Estimated by a model fitted to DFT

[estimated r2SCAN+rVV10] Sc3InN (111) covered by TiSe2 (0001): work of interfacial separation = 2.1 J/m^2
[estimated r2SCAN+rVV10] Ba3MgNb2O9 (01-11) covered by PdHg (110) (remark: this method failed a lab check: work of separation): work of interfacial separation = 0.7 J/m^2